Predictions of a model fitted to DFT for real and hypothetical materials.

magnesium zirconium silver fluoride (MgZrAg3F11) (space group C2) by ML-r²SCAN → effective mass of a hole (m*h) 11.6 mₑ
bismuth magnesium indium telluride (Bi2MgInTe4) (space group I-4) by ML-r²SCAN+rVV10 → Drude plasma energy ħΩ_p 2.50 eV
HfTi3C4 (space group Pm-3m) by ML-r²SCAN → ħω_p (r²SCAN) 3.51 eV
amorphous Ta64Bi20Se16 oxide by ML-r²SCAN+rVV10 (remark: a learned potential made the glass) → density 7.31 g/cm³
SrF2 (space group Amm2), (102) surface, from the bulk band edges by ML-HSE06 → ionization potential (IP) 8.88 eV
W(110) on LaPO4(001) (monazite structure) by ML-r²SCAN+rVV10 with HSE06 band edges → Schottky barrier height for electrons 2.98 eV
intermetallic Pd2NiZn (space group P2_1/m), (10-1) surface plane by an ML model of the study of adsorption in HSE06+D4 (starting from r²SCAN's structures) → E_ads(H) from HSE06+D4 -0.64 eV
molybdenum aluminum vanadium oxide (Mo2AlVO6) (space group C2/c) by ML-r²SCAN+U → estimated Eg 1.63 eV
W–Si–P–O glass (13.1 at.% W, 12.2 at.% Si, 3.1 at.% P and 71.6 at.% O) by ML-r²SCAN with HSE06's shift (remark: a learned potential made the glass; this method failed a lab check) → estimated Eg (Tauc) 4.28 eV
PdTe2 on Cd2SeTe(001) by ML-r²SCAN with HSE06 band edges (remark: this method failed a lab check) → Schottky barrier height for electrons 0.42 eV
AgAlSiSe4 (space group I-4), at 300 K by ML-r²SCAN+rVV10 → isotopically pure lattice thermal conductivity 2.11 W/m-K
In0.3125Al0.6875P/In0.1875Ga0.8125As heterostructure (substrate: InP(001)) by ML-HSE06 with spin–orbit coupling (remark: this method failed a lab check) → valence band offset ΔEv (positive if lower in In0.1875Ga0.8125As) -0.65 eV
Si–La–Al–O glass (16.2 at.% Si, 10.7 at.% La, 9.9 at.% Al and 63.2 at.% O) by an ML model of a learned potential → density 3.73 g/cm³
P2S5 (space group C2/c) by ML-r²SCAN+rVV10 (remark: without LO-TO splitting) → highest-frequency Γ mode without LO–TO splitting 690 cm-1
Ta3Ti2V3C8 (space group Cmme) by ML-PBEsol → incompressibility 305 GPa
titanium tin bismuth carbide (Ti3Sn2BiC) (space group Fm-3m) by ML-r²SCAN → Drude plasma energy ħΩ_p 3.00 eV